Table 1. Selected properties of Rb2Pb(HO)6. ML-estimated static dielectric constant: 8.0
Table 1. Selected properties of YSbO4. ML-estimated static dielectric constant: 12.7
Table 1. Selected properties of CoGe2Pd2O7. ML-estimated static dielectric constant: 10.9
Table 1. Selected properties of Ba2HgAs2. ML-estimated static dielectric constant: 17.4